Calculated results with some random noise added

At the approximate hybrid DFT (HSE06) level, the Si$_{Hf}$-N$_{O}$ associate in ferroelectric orthorhombic hafnium oxide (remark: N_O–Si_Hf(-6) may not be converged; some electrons of N_O–Si_Hf(-6) may be the host's own) shows a binding energy of the complex for N$_{O}$[−] + Si$_{Hf}$[2−] + 3 e⁻ ⇌ (N$_{O}$-Si$_{Hf}$)[6−] (positive = bound) of 0.56 eV.
According to approximate hybrid DFT (HSE06), the Nb$_{Zr}$-Ge$_{Zr}$ associate in monoclinic zirconia has a binding energy of the complex for Ge$_{Zr}$[+] + Nb$_{Zr}$[+] ⇌ (Ge$_{Zr}$-Nb$_{Zr}$)[2+] (positive = bound) of 0.07 eV.
According to approximate hybrid DFT (HSE06), the S$_{O}$-C$_{O}$ associate in monoclinic gallium oxide has a binding energy of the complex for C$_{O}$[0] + S$_{O}$[0] ⇌ (C$_{O}$-S$_{O}$)[0] (positive = bound) of 1.52 eV.
According to approximate hybrid DFT (HSE06), the V$_{Al}$-Y$_{Al}$ associate in alpha-alumina (remark: Y_Al–v_Al can rearrange into a lower defect; v_Al can rearrange into a lower defect) has a binding energy of the complex for neutral defects (positive = bound) of 0.84 eV.
According to approximate hybrid DFT (HSE06), the F$_{i}$-C$_{O}$ associate in alpha-quartz silica in P3$_2$21 (remark: C_O–F_i can rearrange into a lower defect; F_i can rearrange into a lower defect) has a binding energy of the complex for neutral defects (positive = bound) of 4.44 eV.